Estimates, from a fitted model

For each compound: ML-estimated volume per atom [Å³]; ML-estimated enthalpy of formation from the elements [eV atom⁻¹]
F₅PuSe | 15.7 -2.95
UPPt | 18.6 -1.12
LiUGaP2O10 (P-1) | 13.2 -2.70
Na6Ca2Pa3Cr2F31 | 13.8 -3.54
NpAl | 22 -0.32
PuP₂H₂CSe₆ | 22 -0.43
Ce₂UO | 23 -1.41
ThTl₄Te₄ | 34 -0.65
Pu₃Sn | 26 -0.54
SrPa₂Br₁₂ | 35 -1.71
S4SiTh | 24 -1.56
RbUMoO₆ | 17.9 -2.68
RbUSeO6F | 17.2 -2.28